These calculated values have been blurred a little, so none is exact.

Entry for CdTe/HgxCd1−xTe (x = 0.6875), strained to CdTe (110): approximate HSE06 + SOC hole barrier from the first layer into the second = -0.48 eV.
Density functional theory with approximate HSE06 + SOC puts the hole barrier from the first layer into the second for InAs0.5625Sb0.4375/InAs on InP0.4375Sb0.5625(001) (remark: a layer has next to no gap) at 0.3 eV.
If you need the hole barrier from the first layer into the second for β-(AlxIn1−x)2O3 (x = 0.75)/β-(AlxGa1−x)2O3 (x = 0.25), strained to β-Al1.5In0.5O3 (010) (remark: this method failed a lab check: barrier for holes), approximate dielectric-dependent hybrid + SOC gives about -0.4 eV.
Turning to Si/Si1−xGex (x = 0.25), strained to Si0.875Ge0.125 (110), the approximate HSE06 + SOC hole barrier from the first layer into the second amounts to about -0.17 eV.
Next is AlN/InxAl1−xN (x = 0.3125), strained to GaN (0001) (remark: this method failed a lab check: barrier for holes), where approximate HSE06 + SOC puts the hole barrier from the first layer into the second at about -0.56 eV.
The value we adopt for the approximate HSE06 + SOC hole barrier from the first layer into the second of Zn0.4375Cd0.5Mg0.0625S0.125Te0.875/Hg0.25Cd0.625Mg0.125Se0.625Te0.375 on GaSb(110) is about 0.14 eV.
The approximate HSE06 + SOC hole barrier from the first layer into the second for In0.8125Al0.1875As0.1875Sb0.8125/InSb, strained to InSb (110) (remark: a layer has next to no gap) is -0.1 eV.
For InxAl1−xAs (x = 0.125)/InxGa1−xAs (x = 0.0625), strained to In0.125Al0.875As (110), we find the approximate HSE06 + SOC hole barrier from the first layer into the second to be about -0.70 eV.
Density functional theory with approximate HSE06 + SOC puts the hole barrier from the first layer into the second for AlxGa1−xN (x = 0.9375)/InxGa1−xN (x = 0.0625), strained to GaN (0001) (remark: this method failed a lab check: barrier for holes) at -0.6 eV.
What does approximate HSE06 + SOC give for the hole barrier from the first layer into the second of In0.125Ga0.875As0.8125Sb0.1875/AlAs1−xSbx (x = 0.4375), strained to InP (001)? about 0.31 eV.
Question: For InxGa1−xN (x = 0.0625)/In0.25Al0.4375Ga0.3125N, strained to In0.0625Ga0.9375N (0001) (remark: this method failed a lab check: barrier for holes), what is the hole barrier from the first layer into the second in approximate HSE06 + SOC? Answer: about 0.10 eV.
Turning to KNbO3/CaHfO3, strained to SrTiO3 (001), the approximate dielectric-dependent hybrid + SOC hole barrier from the first layer into the second amounts to about 0.19 eV.
When β-Al0.25In0.25Ga1.5O3/β-(AlxGa1−x)2O3 (x = 0.125), strained to β-Al0.25Ga1.75O3 (010) (remark: this method failed a lab check: barrier for holes) is treated with approximate dielectric-dependent hybrid + SOC, the hole barrier from the first layer into the second is -0.11 eV.
